Approximate values: calculated results with some random noise added.

For the (Ca_Y–Ge_Y) defect complex in C-type Y₂O₃, the transition level above valence band (+1/0) expected from approximate r2SCAN is about -0.05 eV.
System: Se in place of Ge or Si at the interface of Si0.5Ge0.5 on Ge(001) (1.55×10¹⁴ per cm²) (remark: the alloy is an ordered stand-in); functional: approximate r2SCAN; energy relative to the main interface site (in place of Ge, in the interior of Ge): about 0.1 eV.
For the (F_O–V_Be) defect complex in wurtzite BeO, the transition level above valence band (0/-1) at the approximate r2SCAN level of theory is about 1.11 eV.
Method: approximate r2SCAN; property: energy relative to the main interface site (as an interstitial, in the interior of Al0.25Ga0.75As); structure: an interstitial hydrogen atom at the interface of Al₀.₂₅Ga₀.₇₅As grown on (001)-oriented GaAs (1.56×10¹⁴ cm⁻²); value: -0.03 eV.
Note on a vacancy of O next to a vacancy of O in wurtzite BeO (P63mc): transition level above valence band (-1/-2) with approximate HSE06 is 7.47 eV.
Going by approximate r²SCAN (VASP, relaxed), the segregation energy from the bulk for the amorphous Ti₀.₃₃(Si,Ge)0.67 contact to Si₀.₅Ge₀.₅ with Ge replaced by P at film site 6 (neighbouring atoms 3 Ti, 1 Ge and 2 Si, sample 3) should be about -0.8 eV.
The entry for the Sb-doped a-Ti₀.₅₀Si₀.₅₀/Si contact (sample 14, dopant on Si site 1 in plane 2, with 4 Si neighbors) records the approximate r²SCAN (VASP, relaxed) segregation energy from the bulk as -0.49 eV.
For interstitial Cu diffusion in ordered ferroelectric HfZrO₄ (Pc, #7, charge state +2, unpaired electrons: 1), the migration barrier (along [1 0 0]) expected from approximate HSE06 is 2.10 eV.
Note that the approximate r2SCAN activation energy of diffusion for diffusion of Al-site Zr via Al vacancies in fcc Al (Fm-3m, #225) is about 1.48 eV.
Using approximate r²SCAN+rVV10 with HSE06 band edges, we find that the hole barrier from the lower sheet into the upper for a vertical WSSe/PtSSe heterostructure of monolayers (remark: this method failed a lab check: barrier for holes) is about -0.83 eV.
In approximate r2SCAN, the transition level above valence band (0/-1) associated with the (C_O–Si_Al) defect complex in corundum (Al₂O₃) is about 3.96 eV.
Using approximate r2SCAN, we find that the segregation energy (from the interior of Ge) for the fluorine interstitial defect at the interface formed by GaAs on the (001) face of germanium (1.55×10¹⁴ cm⁻²) is -0.55 eV.
The approximate HSE06 + SOC number for the electron barrier from the first layer into the second of the Si₀.₆₈₇₅Ge₀.₁₈₇₅Sn₀.₁₂₅–SiGe (75% Ge) heterointerface, coherently strained to (110)-oriented Si₀.₅Ge₀.₅ is about 0.15 eV.
[approximate r2SCAN] The top of the highest hop in which the guest moves for diffusion of O-site C via O vacancies in α-quartz SiO₂ (P3₂21, #154, charge state -2) (remark: The r2SCAN search in the smaller supercell gave a path whose top lies 0.4 eV above this path's highest saddle in that same cell; In r2SCAN a form with the empty site further from the guest, or the host further rearranged, lies up to 0.8 eV below the lowest compact form; The r2SCAN search in 72 sites also met a path whose top is at only about 4.2 eV; The lowest form's or the saddle's largest moves, in the smaller cell and then in HSE06, add up to over 0.8 Å, so HSE06's value is less sure) is 5.0 eV.
Property: free energy of segregation to grain boundaries; system: H in Ta at 500 K; approximate r2SCAN value: about 0.04 eV.
Entry for Cl as an interstitial at the interface of Ge on Si(111) (1.95×10¹⁴ per cm²) (remark: another sort of site lies lower): approximate r2SCAN segregation energy (from the interior of Ge) = about 0.1 eV.
The approximate r2SCAN functional places the migration barrier (in all three dimensions) for diffusion of Au-site Co via Au vacancies in fcc Au (Fm-3m, #225) at 0.51 eV.
